Surrogate-model predictions

According to surrogate HSE06, the Al_Zn-Na_Zn pair in sphalerite (ZnS) has a binding energy with the Fermi level at the conduction band's bottom of 0.52 eV.

At the ML-estimated HSE06 level, a complex of Li substituting for Al and the Al vacancy in wurtzite AlN [P63mc] shows a binding energy when E_F lies at the conduction band's bottom of -2.38 eV.

At the surrogate r2SCAN level, Nb(Ga) diffusing via V(Ga) in charge state -1 in wurtzite GaN shows a migration enthalpy of 2.63 eV.

According to ML-predicted HSE06, Be occupying one Al site and substitutional F on the O site on neighbouring sites in α-Al2O3 has a neutral-state association energy of 7.89 eV.

According to ML-predicted HSE06, Cr on interstitial sites with charge +3 in BN [P63/mmc] (hexagonal) has a migration barrier of 0.88 eV.

According to ML-estimated HSE06, one Cr atom in an interstitial position and Mg at a site normally held by In on neighbouring sites in bixbyite In2O3 has a pair binding energy for a Fermi level at mid-gap of 1.88 eV.

At the estimated HSE06 level, the Al_Zn-Zn_i complex in wurtzite ZnO shows a binding energy (positive if they attract) (Al_Zn(+1) + Zn_i(+2) → Al_Zn–Zn_i(+3)) of -1.08 eV.

At the ML-HSE06 level, gallium replacing a molybdenum atom next to a Ta_Mo substitution in 2H-MoS2 [P63/mmc] (remark: shallow levels aren't counted) shows a (-1/-2) level measured from the valence band maximum of 0.67 eV.

At the ML-HSE06 level, a nearest-neighbor pair of Zn replacing a Be atom and Ga substituting for Be in wurtzite BeO shows an energy released by the reaction Ga_Be(+1) + Zn_Be(+1) → Ga_Be–Zn_Be(+2) of -0.68 eV.

According to ML-predicted HSE06, As on In's site next to Te on P's site in zinc-blende InP has a neutral-state association energy of 0.62 eV.

According to estimated HSE06, the nearest-neighbour pair of one O atom in place of a host Hf atom and the Cu_i defect in polar orthorhombic HfO2 has a binding energy of the complex formed via O_Hf(-4) + Cu_i(-1) → O_Hf–Cu_i(-5) of 2.2 eV.

At the surrogate HSE06 level, a Cl_i interstitial next to interstitial manganese in silicon shows a stabilization energy of the pair in Cl_i(0) + Mn_i(0) → Cl_i–Mn_i(0) of 1.31 eV.